Estimates for ideal, clean interfaces

Compound	Method	Remark	Ideal work of separation (W_sep) [J/m²]
Ni3Sn4(001)/cubic SrZrO3(110) stack	ML-estimated r2SCAN+rVV10	this method failed a lab check: work of separation	1
Ti2AlC(0001)/CuBSe2(110) stack	ML-estimated r2SCAN+rVV10	this method failed a lab check: work of separation	2.94
P-6m2 TaN(10-10) on Pnma BaH2(100)	ML-estimated r2SCAN+rVV10	this method failed a lab check: work of separation	1.29
hexagonal La(0001)/NiGe(101) stack	ML-estimated r2SCAN+rVV10	-	3